Note: every value here is a machine-learned estimate of the named method's result; none was calculated or measured. Some random noise has been added.

The short answer is that the ML-estimated r2SCAN interface segregation energy for an interstitial Pt atom at the Ge(001) face beneath a layer of Zr (hcp) (remark: an idealized interface) is -2.77 eV.
At the ML-estimated r2SCAN level, the separation energy per unit area (after relaxation, impurity kept on the side that minimizes the energy) for Pb(111) deposited over S at a coverage of 1 ML on B-ended aluminium diboride-type VB2(0001) (remark: not checked against measurements) is about 0.3 J/m2.
ML-estimated r2SCAN segregation energy (final minus initial energy as the dopant leaves the semiconductor interior for the best interface site) for the Nb_i defect at the interface of Ge(001) with an overlayer of CoSi (remark: an idealized interface): -3.5 eV.
ML-estimated r2SCAN | a film of Tl(0001) on MgB2(10-11) (aluminium diboride structure) with 3.7 atoms/nm² of P at the interface (remark: not checked against measurements) | impurity-modified work of separation | 0.4 J/m2
We report the ML-estimated r2SCAN interfacial work of separation (both surfaces relaxed, impurity retained by the one that binds it more strongly) for the Nb(110)-on-Zr-ended CaZrO3(010) (orthorhombic perovskite structure) interface carrying 7.8 atoms of P per square nanometre (remark: not checked against measurements) as 0.52 J/m2.
For a system consisting of the Ta(110)/tetragonal zirconia-type HfO2(001) interface after the addition of a sheet density of 7.9e14 H atoms per cm² (remark: not checked against measurements), the ML-estimated r2SCAN relaxed adhesion energy (work per area to split the interface, minimized over which surface keeps the impurity) is 1.2 J/m2.
Method: ML-estimated r2SCAN; property: impurity-modified work of separation; structure: a layer of Nb(110) on a substrate of NaCl(110) (rock salt structure) with F at 9.9 atoms per nm² sandwiched between them (remark: not checked against measurements); value: 0.42 J/m2.
System: B occupying one Sc site and the O monovacancy side by side in Sc2O3 (Ia-3) (remark: all defects neutral); functional: ML-estimated HSE06; defect-pair binding energy: 1.0 eV.
The predicted interfacial work of separation (both surfaces relaxed, impurity retained by the one that binds it more strongly) for Ta(110) on HfC(001) (rock salt structure) with a sheet density of 1.1e15 O atoms per cm² between them (remark: not checked against measurements), using ML-estimated r2SCAN, is 1.0 J/m².
ML-estimated HSE06 binding energy (energy released when two neutral defects form a neutral pair) for Cl on the S sublattice with O occupying one S site as its nearest neighbour in bulk 2H-MoS2: 0.3 eV.
Method: ML-estimated HSE06; property: pair binding energy (energy of the isolated neutral defects minus that of the neutral pair); structure: the nearest-neighbour configuration of an empty Ge lattice site and the N-on-Si substitution in SiGe; value: 1.6 eV.
For one Ru atom in an interstitial position where Mo3Ge meets Si(110) (remark: an idealized interface), we find the ML-estimated r2SCAN segregation energy per dopant atom to be -2.1 eV.
Estimated defect-defect binding energy for a pair of adjacent defects in Sc2O3 (Ia-3) comprising the Ni-on-Sc substitution and an interstitial B atom (remark: all defects neutral) (ML-estimated HSE06): 3.4 eV.
